Machine-learning estimates for known or invented materials (not first-principles results)

Within ML-r2SCAN+rVV10 with HSE06 band edges, interstitial Cd in MgCdS2 in P-4m2 (remark: further charges may be stable) is found to have a (+/0) charge transition level above the VBM of 2.70 eV.
Cl_O in SrCa4O5 in C2/m, No. 12 was studied in ML-r2SCAN with HSE06 band edges (remark: further charges may be stable), where its (+/0) charge transition level above the VBM equals 5.17 eV.
Pb_Bi in SrBiO2Br in Cmcm, No. 63 was studied in ML-DD-RSH-CAM (remark: further charges may be stable), where its (+/0) charge transition level above the VBM equals 1.14 eV.
Si_Ge in SiGe in R3m, No. 160 was studied in ML-r2SCAN with HSE06 band edges (remark: further charges may be stable), where its (+/0) charge transition level above the VBM equals 0.01 eV.
Within ML-r2SCAN+rVV10 with HSE06 band edges, V_I in TaTe4I in P-1, No. 2 (remark: further charges may be stable) is found to have a (+/0) charge transition level above the VBM of 0.57 eV.
Se_i in Sn2GeSe4 in P21/m, No. 11 was studied in ML-r2SCAN+rVV10 with HSE06 band edges (remark: further charges may be stable), where its (+/0) charge transition level above the VBM equals 0.14 eV.
Within ML-DD-RSH-CAM, O_i in K2CoSnO4 in I-4, No. 82 (remark: further charges may be stable) is found to have a (+/0) charge transition level above the VBM of 1.70 eV.
Ca_i in SrCa2N2 in P-3m1, No. 164 was studied in ML-DD-RSH-CAM (remark: further charges may be stable), where its (+/0) charge transition level above the VBM equals 3.04 eV.
Hf_i in hafnium germanate in P2/c, No. 13 was studied in ML-r2SCAN with HSE06 band edges (remark: further charges may be stable), where its (+/0) charge transition level above the VBM equals 4.65 eV.
Within ML-r2SCAN with HSE06 band edges, Si_Al in scandium aluminate in Pnma, No. 62 (remark: further charges may be stable) is found to have a (+/0) charge transition level above the VBM of 5.97 eV.
I_O in Ba4Sn3O10 in I4/mmm, No. 139 was studied in ML-hybrid DFT (HSE06) (remark: further charges may be stable), where its (+/0) charge transition level above the VBM equals 3.08 eV.
Within ML-hybrid DFT (HSE06), H on Gd's site in Gd(SH)S in P21/m (remark: further charges may be stable) is found to have a (+/0) charge transition level above the VBM of 0.55 eV.